Ag3ScGeO5 (Cm); ML-PBEsol+U; total (electronic + ionic) dielectric constant: 13
AuMg4Pd2Rh (R-3m), (10-11) facet; ML-r2SCAN; specific surface energy: 1.4 J m-2
Cd5S4Se (I-4); ML-r²SCANh; ion-clamped dielectric constant: 5.4
LaxY1−xAlO3 (x = 0.5)/YAlxIn1−xO3 (x = 0.25), (001) orientation, at the in-plane lattice constant of K0.5Na0.5NbO3; an ML model of a dielectric-dependent hybrid with spin–orbit coupling (remark: this method failed a lab check); valence band step from YAl0.25In0.75O3 to La0.5Y0.5AlO3: -0.2 eV
amorphous Si56Mg44 oxynitride with 25% N; ML-r2SCAN (remark: a learned potential made the glass); DC dielectric constant: 8
FrI6Tl5 (P42/mnm); ML-r²SCAN+rVV10; estimated energy gap: 2.5 eV
NiMn2TaOP3 (Cm); ML-HSE06; estimated energy gap: 0.0 eV
Ti3B2C2 (P63/mcm); ML-PBEsol; estimated energy gap: 0.0 eV
tetragonal BaTiO3(100) with an orthorhombic Ru5Si3(010) overlayer; ML-r²SCAN+rVV10 with HSE06 band edges (remark: this method failed a lab check); Schottky barrier height for electrons: 0.3 eV
Ca3Pt8Y9Zn16 (P4332); ML-r2SCAN; plasma frequency: 2.3 eV
CdCu2S3SeSi (Cm), Tm_{Cd}; ML-HSE06 (remark: further charges may be stable; 4f levels left out); (+/0) thermodynamic transition level above the valence band edge: 2.0 eV
As4Ga4MgTe (R3m); ML-r²SCAN+rVV10; direction-averaged phonon thermal conductivity of the isotopically pure crystal at room temperature from the Boltzmann transport equation with r2SCAN: 17 W m-1 K-1